Rough figures, taken from calculations and perturbed at random.

The predicted (1+/0) defect level below the bottom of the conduction band for the H–C complex (Hᵢ–C_O) in alpha-quartz silicon(IV) oxide (P3₂21), using approximate HSE06, is about 5.9 eV.
At the approximate r²SCAN level, the segregation energy E_seg from the InP interior for Ge in place of Ga or In at the interface of In0.5Ga0.5As on InP(001) (1.43×10¹⁴ per cm²) is about -0.09 eV.
The value we adopt for the approximate r²SCAN+rVV10 with HSE06 band edges hole barrier from Ba₄Sb₂O into GaP of I4/mmm Ba4Sb2O(001) on F-43m GaP(110) is about 1.23 eV.
Property: electron Schottky barrier shift Δφ_Bn; system: the Sn-doped a-Ti₀.₅₀Si₀.₅₀/Si contact (sample 3, dopant on Si site 4 in the film, coordination 7 Ti + 3 Si); approximate HSE06 with spin–orbit coupling value: -0.02 eV.
For a solid solution of scandium in titanium at a temperature of 450 K, approximate r²SCAN gives the GB segregation free energy as about -0.3 eV.
